Estimates, from a fitted model

ML-estimated enthalpy of formation [eV/atom]
Ce3Co2Ge6Pd9 -0.71
Ag7AsO6 -0.53
CuCl18F20 -0.66
Dy2MnCoO6 -2.9
NaHoAlH7 -0.33
K3BH6 -0.36
HfAs2.58Zn0.42 (No. 221) -0.69
Ta5Pt3 -0.49